Within ML-DFT (r2SCAN), the (010) surface of Ag4S3Br (Pmn21) is found to have a work function of 5.83 eV.
a (321)-oriented Ba$_2$Ta$_3$Ge$_4$ surface (Im-3m) was studied in ML-DFT (r2SCAN), where its work function equals 2.93 eV.
Within ML-DFT (r2SCAN), a (10-10)-oriented Zr$_2$TaPtC$_2$ surface (P6$_3$/mmc) is found to have a work function of 3.84 eV.
a (01-15)-oriented Ti$_4$C$_3$O surface (R-3m) was studied in ML-DFT (r2SCAN), where its work function equals 3.52 eV.